Estimates for ideal, clean interfaces

| formula | functional | remark | ideal work of separation [J/m2] |
|---|---|---|---|
| PdTe(0001) (P6_3/mmc)/SrCl2(111) (Fm-3m) junction | ML-estimated r2SCAN+rVV10 | this method failed a lab check: work of separation | 0.38 |
| Cu3Au(110) (Pm-3m)/NdAlO3(10-14) (R-3c) junction | ML-estimated r2SCAN+rVV10 | this method failed a lab check: work of separation | 1.35 |